Rough figures, taken from calculations and perturbed at random.

System: O-vacancy-assisted migration of O-site F in bixbyite In2O3 (Ia-3, triply positive) (remark: The guest and the vacancy have formal charges of one sign, so they may repel, and be kept together only by the definition); functional: approximate hybrid DFT (HSE06); migration barrier (in all three dimensions): 0.97 eV.
In the case of Tl in place of Ge or Si at the interface of Ge on Si(001) (0.84×10¹⁴ per cm²), the segregation energy (from the interior of Si) from approximate DFT (r2SCAN) is about -0.3 eV.
In the approximate DFT (r2SCAN) description of O migration by the interstitial mechanism in GaN (P63mc, wurtzite, charge 0), the migration barrier (within the (0 0 1) plane) is about 1.61 eV.
For In on Ga's site next to S on N's site in wurtzite GaN (P63mc), the approximate hybrid DFT (HSE06) binding energy (positive if they attract) (between neutral defects) is -0.18 eV.
Using approximate DFT (r2SCAN), we find that the lowest energy found relative to the nearest pair (charge +3, 3.74 Å apart) for an Al–vacancy defect pair (Al_Ga–Va_N) in wurtzite GaN is -0.3 eV.
Note that the approximate r2SCAN+rVV10 with HSE06 band edges conduction offset (film less substrate) for orthorhombic LaYO3(100) on top of rhombohedral Ga7Te10(01-12) is about 3.65 eV.
Going by approximate DFT (r2SCAN), the upper bound on the migration barrier (in all three dimensions) for diffusion of interstitial Sb in bulk 2H-WSe2 (P63/mmc, net charge 0, unpaired electrons: 1) (remark: r2SCAN's barrier changed by -0.13 eV from the smaller supercell to the larger, so it may not be converged in the cell's size) should be about 2.6 eV.
Result for an Al–Li defect pair (Al_Zn–Li_Zn) in zincite (ZnO), approximate DFT (r2SCAN) level, lowest energy found relative to the nearest pair (charge 0, 4.56 Å apart): -0.03 eV.
The approximate hybrid DFT (HSE06) data give the segregation energy (from the interior of Si) for tin occupying Ge or Si lattice sites at the interface of Si0.5Ge0.5 on (111)-oriented silicon (1.95×10¹⁴/cm²) (remark: the alloy is an ordered stand-in) as -0.03 eV.
Turning to P42/mnm MgF2(100) on Amm2 BaTiO3(100), the approximate r2SCAN+rVV10 with HSE06 band edges valence offset (film less substrate) amounts to -3.70 eV.
For reference, the approximate DFT (r2SCAN) activation energy of diffusion for Mg migration by the vacancy mechanism in Ag (Fm-3m, fcc, on Ag's site, paired with a vacancy of Ag) is about 1.5 eV.
The short answer is that the approximate hybrid DFT (HSE06) segregation energy (from the interior of Ge) for indium occupying Ge or Si lattice sites at the interface of germanium on (001)-oriented silicon (1.69×10¹⁴/cm²) is about 0.05 eV.
When GeI2 on BiClTe (remark: this method failed a lab check: barrier for holes) is treated with approximate r2SCAN+rVV10 with HSE06 band edges, the hole barrier from the lower sheet into the upper is about -0.21 eV.
What does approximate DFT (r2SCAN) give for the upper bound on the migration barrier (in all three dimensions) of Mn migration by the interstitial mechanism in HfO2 (P21/c, monoclinic, charge +2, unpaired electrons: 3) (remark: If the spin changes on the way, to 5 unpaired electrons, the barrier in r2SCAN could be as low as 2.97 eV; If the spin changes on the way, to 5 unpaired electrons, the barrier in HSE06 could be as low as 2.69 eV)? about 3.3 eV.
In this work, the segregation energy at the deepest site for the Mo impurity in Al at T = 750 K at the approximate DFT (r2SCAN) level is -0.64 eV.
